According to ML-r²SCAN with HSE06 band edges, a film of TiPt8 on germanium(001) (remark: this method failed a lab check) has a barrier height ΦBp of 0.02 eV.
At the ML-r2SCAN level, Pd2Mg5Au5 intermetallic (I4/mmm, No. 139) shows a 400–700 nm absorption cross section per volume of a sphere in water in the small-particle limit of 23.8 μm²/μm³.
At the ML-r2SCAN level, Ba3Sr8CaAg2Pt6 (I-4m2, No. 119) shows a C13 of 24 GPa.
According to ML-r2SCAN, uranium chromium silicide (UCr2Si2) (I4/mmm, No. 139) has a 700–1350 nm absorption cross section per volume of a sphere in water in the small-particle limit of 4.26 μm²/μm³.